A fitted model's guesses for real and hypothetical materials:

With ML-r2SCAN+rVV10, we obtain for non-crystalline Te0.77Ge0.19Se0.04 (remark: a learned potential made the glass) a Young's modulus of 19.0 GPa.